Mo₂BiKO₈(011̄2) surface [P3̄m1] | an ML model of the study of adsorption in HSE06 (starting from r2SCAN's structures) | adsorption energy of H by HSE06: 0.55 eV